Estimates for ideal, clean interfaces

hexagonal BN(0001) with a marcasite-type NiSb2(010) overlayer by estimated r2SCAN+rVV10 (remark: this method failed a lab check: work of separation) => work of separation 0.32 J/m²
trigonal ThCu2P2(10-11) with a cubic LaMg(110) overlayer by estimated r2SCAN+rVV10 (remark: this method failed a lab check: work of separation) => work of separation 1.59 J/m²
orthorhombic Gd3GaO6(110) with a cubic CoSi2(110) overlayer by estimated r2SCAN+rVV10 (remark: this method failed a lab check: work of separation) => work of separation 1.17 J/m²
oP10-CrB4(001) with a bcc Ta(111) overlayer by estimated r2SCAN+rVV10 => work of separation 4.97 J/m²
hexagonal PbI2(0001) with a cubic Nb3Pt(111) overlayer by estimated r2SCAN+rVV10 (remark: this method failed a lab check: work of separation) => work of separation 1 J/m²
orthorhombic Sr2Si(001) with a fcc Pt(111) overlayer by estimated r2SCAN+rVV10 (remark: this method failed a lab check: work of separation) => work of separation 3.1 J/m²
R-3m PdCoO2(01-12) on Pm-3m K3AuO(110) by estimated r2SCAN+rVV10 (remark: this method failed a lab check: work of separation) => work of separation 0.69 J/m²
Pm-3m YMg(110) on F-43m InSb(110) by estimated r2SCAN+rVV10 (remark: this method failed a lab check: work of separation) => work of separation 1.66 J/m²
Pm-3m ScAl3(100) on I4/mmm SnF4(001) by estimated r2SCAN+rVV10 (remark: this method failed a lab check: work of separation) => work of separation 2.96 J/m²
rhombohedral NiCl2(0001) with a 6H SiC(10-10) overlayer by estimated r2SCAN+rVV10 => work of separation 0.34 J/m²
orthorhombic Ag2O3(110) with a bcc Nb(110) overlayer by estimated r2SCAN+rVV10 (remark: this method failed a lab check: work of separation) => work of separation 7.55 J/m²
bcc Nb(111) with a hexagonal MgB2(10-11) overlayer by estimated r2SCAN+rVV10 => work of separation 3.45 J/m²
Fm-3m DyH2(111) on Cmcm Zr3AlN(010) by estimated r2SCAN+rVV10 => work of separation 1.96 J/m²
C2/m Pt3Si(11-1) on Pnna BiTaO4(010) by estimated r2SCAN+rVV10 (remark: this method failed a lab check: work of separation) => work of separation 1.14 J/m²
Au(111) bonded to α-silicon nitride-type Si3N4(10−10) by estimated r2SCAN+rVV10 (remark: this method failed its lab check) => work of separation 1.57 J/m²
orthorhombic IrGe(001) with an orthorhombic Cu3Sn(100) overlayer by estimated r2SCAN+rVV10 => work of separation 2.48 J/m²
Pmn21 Cu3PSe4(010) on C2/c MgGeO3(11-1) by estimated r2SCAN+rVV10 => work of separation 0.71 J/m²
B2 TbMg(110) with a C15 ZrW2(111) overlayer by estimated r2SCAN+rVV10 => work of separation 3.18 J/m²
L10 MnPt(001) with a tetragonal Nb3B2(100) overlayer by estimated r2SCAN+rVV10 => work of separation 4.59 J/m²
TiO2(101) (I41/amd) with a bcc Cr(110) overlayer by estimated r2SCAN+rVV10 (remark: this method failed a lab check: work of separation) => work of separation 2.17 J/m²
tetragonal BiOCl(001) with a cubic PtP2(100) overlayer by estimated r2SCAN+rVV10 => work of separation 0.54 J/m²
orthorhombic Cu2GeTe3(010) with a hexagonal HfB2(10-11) overlayer by estimated r2SCAN+rVV10 => work of separation 1.67 J/m²
TiO2(101) (I41/amd) with a bcc V(110) overlayer by estimated r2SCAN+rVV10 (remark: this method failed a lab check: work of separation) => work of separation 2.78 J/m²
P6222 NbGe2(10-10) on P42/mnm MoO2(100) by estimated r2SCAN+rVV10 => work of separation 1.66 J/m²
SiO2(101) (I-42d) with a tetragonal CuAl2(110) overlayer by estimated r2SCAN+rVV10 (remark: this method failed a lab check: work of separation) => work of separation 2.3 J/m²
tetragonal LaCuOS(102) with a tetragonal Cr5B3(001) overlayer by estimated r2SCAN+rVV10 (remark: this method failed a lab check: work of separation) => work of separation 2.3 J/m²
tetragonal CuMnAs(100) with a tetragonal Sn(101) overlayer by estimated r2SCAN+rVV10 => work of separation 1.53 J/m²
trigonal Ti6O(0001) with a hexagonal AuSn(0001) overlayer by estimated r2SCAN+rVV10 => work of separation 3.43 J/m²
orthorhombic BaCl2(001) with a hexagonal LaZn5(0001) overlayer by estimated r2SCAN+rVV10 (remark: this method failed a lab check: work of separation) => work of separation 0.57 J/m²
Pb(111) bonded to RuO2(110) by estimated r2SCAN+rVV10 (remark: this method has passed no lab check, and failed one on pairs that react) => work of separation 1.37 J/m²
tetragonal SnO2(100) with a tetragonal Zr5Te4(100) overlayer by estimated r2SCAN+rVV10 (remark: this method failed a lab check: work of separation) => work of separation 1.39 J/m²
tetragonal CrO2(101) with a hexagonal Zn(0001) overlayer by estimated r2SCAN+rVV10 => work of separation 1.76 J/m²